Output of a DFT surrogate for materials that may not exist.

compound & symmetry & system & functional & remark & result \\
\hline
non-crystalline P–B–Ba–O–N (20.7 at.% P, 12.1 at.% B, 1.7 at.% Ba, 53 at.% O and 12.4 at.% N) & - & - & ML-r2SCAN+rVV10 & a learned potential made the glass & density 2.6 g/cm³ \\
CsPbCl$_3$(110) with a BeSiN$_2$(010) overlayer & - & - & ML-r2SCAN+rVV10 & this method failed a lab check & work of separation 0.7 J/m² \\
trigonal Sc$_4$Sn$_4$S$_7$O$_7$ & P3m1, trigonal & neutral O vacancy (V$_{O}$), O-rich limit & ML-HSE06 & - & defect formation energy 3.7 eV \\
interface of BiAlO$_3$ with AgTaO$_3$, coherently strained to (001)-oriented NaTa$_{0.5}$Sb$_{0.5}$O$_3$ & - & - & an ML model of a dielectric-dependent hybrid + SOC & this method failed a lab check & electron barrier from the first layer into the second 0.5 eV \\
Mg3Pt2 & R-3 & - & ML-r2SCAN & - & resistivity at 300 K 13 μΩ cm \\
non-crystalline SiN$_{0.333}$ (2.821 g/cc) & - & - & ML-r2SCAN+rVV10 & a learned potential made the glass & formation energy -0.2 eV/atom \\
cubic AgSn$_4$As$_3$ & P-43m, cubic & (110) facet & ML-r2SCAN & - & work function 4.5 eV \\
TaCo2Ga on AlN(10-10) & - & - & ML-r2SCAN & - & interface energy 2.9 J/m² \\
tetragonal SrYMgAsO$_6$ & P4$_2$/mmc, tetragonal & neutral O vacancy (V$_{O}$), O-rich limit & ML-r2SCAN & - & defect formation energy 4.3 eV \\
CsCuO & Cmcm & at 300 K & ML-r2SCAN+rVV10 & - & isotopically pure lattice thermal conductivity 1.6 W/(m K) \\
I41/a HfGeO4(001) on I-42d AgInTe2(001) & - & - & ML-r2SCAN+rVV10 & this method failed a lab check & work of separation 0.3 J/m² \\
Ni2CdF6 & P-1 & at 300 K & ML-r2SCAN+U & - & isotopically pure lattice thermal conductivity 5 W/(m K) \\
KMgF$_3$(100)/Ba$_2$PCl(10-14) heterojunction & - & - & ML-r2SCAN+rVV10 with HSE06 band edges & - & valence offset (film less substrate) -5.9 eV \\
tetragonal Te$_5$InS$_4$ & I4/m, tetragonal & S$_{i}$ migration, path: the easiest & ML-r2SCAN on a learned potential's paths & - & migration barrier 0.5 eV \\
In0.5Ga0.5As/In0.125Ga0.875P0.875Sb0.125 on InAs(001) & - & - & ML-HSE06 + SOC & this method failed a lab check & electron barrier from the first layer into the second 0.4 eV \\
orthorhombic LaCu$_2$In & Pmmn, orthorhombic & - & ML-r2SCAN & - & predicted band gap 0.0 eV \\